Estimates, from a fitted model

ML-estimated Debye temperature [kelvin]
HoRhMn4 is 329
LaAgSeO is 253
YTaGe2 is 307
CGeRe2Y is 303
Pr2W2O7 is 407
Li0.88Nb3O1.7N2.3 is 444
SrRhAl4Si2 is 427
hexagonal Mn2C [#194] is 533